Ti6C5O [C2/m] by ML-DFT (r2SCAN) => lowest plasmon frequency 12 eV
orthorhombic Ni₄Si₃ [Pnma] by ML-DFT (r2SCAN) => Im(ε) at 633 nm 19
orthorhombic RbSF₅ [Pnma], at 300 K by ML-DFT (r2SCAN) => lattice thermal conductivity κL for 100 nm grains 0.6 W/m·K
monoclinic Al₇Cd₂Ga₇NiSn₇ [C2/c] by ML-DFT (r2SCAN) => N(EF) 0.32 per eV per atom
cubic La₃Y₂InAu₆ [F4̄3m] by ML-DFT (r2SCAN) => daylight transmission at 10 nm thickness 38 %
tetragonal TbCo₂Si₂ [I4/mmm] by ML-DFT (r2SCAN) => Poisson's ratio ν 0.22
orthorhombic Cs₂Sc₆Ni₇O₁₇ [Cmc2₁] by ML-r2SCAN+U => Young's modulus of elasticity 125 GPa
CaAg8Sr3 [R3m] by ML-DFT (r2SCAN) => σ_abs/V for a small spherical nanoparticle in water at λ = 700–1350 nm 3.6 μm²/μm³
Pd2TaBa [P4/mmm] by ML-DFT (r2SCAN) => intensity reflection coefficient at 650 nm 49 %
triclinic K₃NaNp₂Te₆ [P1] by ML-r2SCAN+rVV10 => estimated fundamental gap including spin–orbit effects 0.6 eV
CsRb4Sc2TlF12 [P21] by ML-r2SCAN shifted to the HSE06 gap => estimated energy difference ΔE (absorption onset minus band gap) 0.09 eV
monoclinic Y₂MgNi₄Si₃ [P2₁] by ML-DFT (r2SCAN) => ε2^inter(0.5 eV) 82
triclinic BaTe₂Se₅O₂ [P1], at 300 K by ML-r2SCAN+rVV10 => median velocity of the phonons responsible for heat conduction 1.4 km s⁻¹
monoclinic Sr₂Cs₄InSn [Pm] by ML-DFT (r2SCAN) => inverse volume compressibility 9 GPa
Tl8Zn3CdSn3Te14 [Cmc21] by ML-r2SCAN+rVV10 => estimated fundamental gap including spin–orbit effects 0.5 eV
BeZn4NiO6 [C2/m], at 300 K by ML-r2SCAN+rVV10 => median phonon lifetime (heat-carrying modes) 26 ps
NaRaBiO4 [I4mm] by ML-r2SCAN shifted to the HSE06 gap => birefringence in the long-wavelength limit 0.06
Zr5Pb2B8 [R-3m] by ML-DFT (r2SCAN) => T_Debye 477 K
tetragonal Zr₆Sc₃V₁₂Zn₃Ge₇ [P4/mbm] by ML-DFT (r2SCAN) => elastic tensor component C66 93 GPa
tetragonal YRu₃ [I4̄2m] by ML-DFT (r2SCAN) => Debye-averaged speed of sound 2.5 km s⁻¹
orthorhombic K₃PtSi₄ [Pmmn] by ML-DFT (r2SCAN) => averaged LO-phonon energy ELO 15 meV
rhombohedral Sr₆HoAl(BO₃)₆ [R3̄], at 300 K by ML-DFT (r2SCAN) => heat-capacity-weighted anharmonic phonon linewidth as a percentage of frequency 2.3
monoclinic MgB₂S₄ [Cc] by ML-DFT (r2SCAN) => crystal density 2.5 g/cm3
monoclinic Y₂GeTeO₈ [C2] by ML-r2SCAN and HSE06 => ωLO,max 829 1/cm